Machine-learning estimates, not calculations

| formula | functional | work of separation [J/m²] |
|---|---|---|
| PbS(100) [Fm-3m]/ThOSe(001) [P4/nmm] | ML-estimated r²SCAN+rVV10 | 0.69 |
| MgAu(110) [Pm-3m]/TiTe2(0001) [P-3m1] | ML-estimated r²SCAN+rVV10 | 0.88 |